Estimates, from a fitted model

For each compound: ML-estimated high-frequency dielectric constant; ML-estimated thermal conductivity λ [W/(m K)]
FeO8Rb2W2: 3.48 1.68
La3Ni2O9: 6.8 3.08
BrEuO4: 3.60 2.34
Mg2SSe3Sn: 5.7 1.19
Fe12Mg2O22Sr2: 4.83 4.84
EuI4: 5.1 0.73
O7PTi: 3.08 3.89
Mg2Ge0.06Sn0.94 [Fm-3m, cubic]: 16.6 4.62